Calculated results with some random noise added

- w-AlN, one Sc atom in place of a host Al atom with the V_N defect as its nearest neighbour: approximate HSE06 depth of the +2/+1 level below the CBM 5.11 eV
- HfZrO4 (Pc), Si_Hf substitutional defect directly beside the Mg_Hf substitutional defect, an ordered alloy: approximate HSE06 (remark: some electrons of Mg_Hf–Si_Hf(-4) may be the host's own; Mg_Hf–Si_Hf(-4) may not be converged) transition level below conduction band (-2/-4) 0.25 eV
- C (Fd-3m), nearest-neighbour configuration of one Sn atom in place of a host C atom and Sn substituting for C: approximate HSE06 (remark: Sn_C–Sn_C(+2) may not be converged; Sn_C–Sn_C(+1) may not be converged) +2/+1 thermodynamic level below the CBM 4.33 eV
- ferroelectric orthorhombic HfO2, nearest-neighbor pair of a H atom at an interstitial site and a vacant O site: approximate HSE06 (remark: the atom fills the vacancy) charge transition level (+3/+1) below the conduction band minimum 3.37 eV
- hexagonal GaN, 1NN complex of substitutional Ge on the Ga site with the C_N substitutional defect: approximate HSE06 CBM-referenced depth of ε(+1/0) 3.11 eV
- β-Ga2O3, complex of Mg at a Ga site and a V_O vacancy: approximate HSE06 +1/-1 thermodynamic level below the CBM 1.13 eV
- α-Al2O3, N on O's site next to Zn on Al's site: approximate HSE06 (remark: N_O–Zn_Al(+4) may not be converged; the host may rearrange around N_O–Zn_Al(+3)) CBM-referenced depth of ε(+4/+3) 7.49 eV
- 4H-SiC, C_i interstitial beside a Sc atom occupying a Si site: approximate HSE06 charge transition level (0/-1) below the conduction band minimum 1.28 eV